# Properties predicted by machine learning (not calculations)

At the ML-DFT (r2SCAN) level, amorphous P60Ni40 oxynitride with 20% N (remark: a learned potential made the glass) shows a static dielectric constant of 7.21.